## C14H17ClN2OS2 [P-1, #2]
ML-r²SCAN+rVV10 results
hole mass: 9.4 m_e

## C2H8N6NiAu2 [P2_1/c, #14]
ML-r²SCAN+rVV10 results
hole mass: 1.26 m_e

## Tl2AgPS5 [R-3, #148]
ML-r²SCAN, averaged at 300 K, over all directions results
mean hole mass: 1.47 mₑ

## C9H6BrClS [P2_1/c, #14]
ML-r²SCAN+rVV10 results
hole mass: 5.8 m_e